ML estimates for possibly hypothetical materials (not simulated directly)

Compound; Space group; Theory; Remark; Result
Co1 Ni2 Sb1(111) surface; P4/mmm, tetragonal; an ML model of the study of adsorption in HSE06 (starting from r2SCAN's structures); -; ΔE_Cl* (HSE06) -1.1 eV
2L-ZnTe₂; -; ML-r2SCAN+rVV10; this method failed a lab check; interfacial work of separation 0.35 J/m^2